These calculated values have been blurred a little, so none is exact

According to approximate r2SCAN, S_O–V_O pair in charge state +2 in HfO2 [Pca21] (polar orthorhombic) has a migration enthalpy (along [0 0 1]) of 1.63 eV.